Output of a DFT surrogate for known or invented materials (not calculations).

- MgNb4Zn7Hg8Sb8O38 (C2/m): ML-DFT (r2SCAN) valence-band hole effective mass 2.3 m₀